Be2GeS4 (P-42m), Be vacancy by ML-HSE06 (remark: further charges may be stable) → transition level above valence band (0/-1) 0.92 eV
N4 S1 Sr3 (Pmn2<sub>1</sub>), antisite S on the Sr sublattice by ML-HSE06 (remark: further charges may be stable) → transition level above valence band (0/-1) 1.25 eV
B1 Li1 S1 Se1 (Cc), S-site F by ML-r2SCAN+rVV10 with HSE06 band edges (remark: further charges may be stable) → transition level above valence band (0/-1) 2.50 eV
As4 Mg1 (P4<sub>1</sub>2<sub>1</sub>2), As-site O by ML-HSE06 (remark: further charges may be stable) → transition level above valence band (0/-1) 0.74 eV